Q: What does ML-r2SCAN shifted to the HSE06 gap give for Rb3ClF8 (I4/mmm)?
A: The direct absorption at 589 nm is 0.0 per μm.

Q: What does ML-HSE06 + SOC give for the ZnS$_{1-x}$Te$_x$ (x = 0.4375)–Zn$_{0.6875}$Mg$_{0.3125}$S$_{0.875}$Se$_{0.125}$ heterointerface, (001) orientation, at the in-plane lattice constant of GaAs?
A: The predicted second layer's gap is 3.20 eV.

Q: What does ML-r2SCAN shifted to the HSE06 gap give for LaCuMg2S4 (Cmcm)?
A: The refractive index at long wavelengths is 2.49.

Task: estimate the ML-HSE result for CdPtF$_6$ (Pmma, No. 51).
Answer: refractive index 1.594

Task: estimate the ML-r²SCAN result for NbNi4Pd (F-43m).
Answer: interband ε2 (0.5 eV) 89

Task: estimate the ML-r2SCAN + SOC result for Y$_3$Sn$_3$AsS$_{12}$ (Cmce, No. 64).
Answer: valence spin splitting 0.00 meV

Task: estimate the ML-r²SCAN result for La2MnFe3Si8B2 (P6/mmm).
Answer: net magnetic moment 0.001 μB per atom

Q: What does ML-r2SCAN+rVV10 give for Pd$_2$CuBi$_4$ (R$\bar{3}$m, No. 166)?
A: The transverse sound speed is 1.30 km/s.

Task: estimate the ML-r²SCAN result for Sr2Pt2Bi (Immm).
Answer: states at Fermi level with spin-orbit coupling 0.377 per eV per atom

Task: estimate the ML-r2SCAN+rVV10 result for Ca$_3$YBi$_3$ (P2$_1$3, No. 198).
Answer: Debye temperature 214 K

Task: estimate the ML-r²SCAN result for ScRuZn$_4$ (F$\bar{4}$3m, No. 216).
Answer: hydrostatic bulk modulus 138 GPa

Q: What does ML-r²SCAN give for Pb$_6$SeS$_5$ (C2/m, No. 12) (temp. 300 K)?
A: The median free path (heat carriers) is 7.9 nm.

Q: What does ML-r²SCAN give for SrTaSbO$_6$ (P$\bar{3}$1c, No. 163)?
A: The hole mass (along c) is 5.0 m_e.

Task: estimate the ML-r²SCAN result for Tb3ScSn2C (Immm).
Answer: transverse sound speed 2.66 km/s

Task: estimate the ML-r2SCAN+rVV10 result for Fm-3m ZrO2(110) on P43212 ZnP2(001).
Answer: interface dipole -1.18 eV

Task: estimate the ML-r²SCAN result for MgNi$_6$Ga$_5$ (Cmmm, No. 65).
Answer: elastic constant (C33) 191 GPa